## Rb4ZnSb5O15Cl [P4]
ML-r²SCAN with spin–orbit coupling results
CB spin splitting: 0.0 meV

## Hf2Ni2GaBi [I-42d]
ML-r²SCAN results
phonon contribution to the Helmholtz free energy (T = 600 K): -160 meV atom⁻¹

## lutetium nickel molybdenum sulfide (Lu3Ni4Mo2S12) [I4/mmm]
ML-r²SCAN+U results
reflectance at a wavelength of 633 nm: 34.8 %

## V8P4Ru3O36 [I41/a]
ML-r²SCAN+U results
max. atomic moment: 1.12 μ_B

## gadolinium scandium oxide (GdSc15O24) [C2]
ML-r²SCAN shifted to the HSE06 gap results
predicted energy difference ΔE (absorption onset minus band gap): 0.162 eV

## I2Ni3Pt [P4mm]
ML-r²SCAN results
volume: 20.4 Å3/atom

## Y2In8Ga intermetallic [P4/mmm]
ML-r²SCAN results
visible light transmittance of a 10 nm film: 17.2 %

## strontium vanadium sulfide (SrV12S16) [Cm]
ML-r²SCAN results
CB1–CB2 separation within the CBM spin channel: 0.03 eV

## In3RhO [I4/mcm]
ML-r²SCAN results
bulk modulus: 102 GPa

## Ag3Ga intermetallic [Pm-3m]
ML-r²SCAN results
real part of the dielectric constant at a wavelength of 633 nm: -21.9

## Ga4Si2Pt9W5 [P4/mmm]
ML-r²SCAN results
plasma frequency along the direction where it is highest: 4.22 eV

## Zn7CdGe4Se16 [P6_3]
ML-r²SCAN+rVV10 results
Debye temp. (from avg. phonon frequency): 295 K